ML estimates for materials that may not exist

Within ML-r²SCAN+rVV10, amorphous Si0.87Al0.13OxNy (N/(N+O) = 0.82) (remark: a learned potential made the glass) is found to have an average distance between bonded atoms of 1.741 Å. amorphous Ge39Se43Te18 was studied in ML-r²SCAN+rVV10 (remark: a learned potential made the glass), where its average distance between bonded atoms equals 2.481 Å.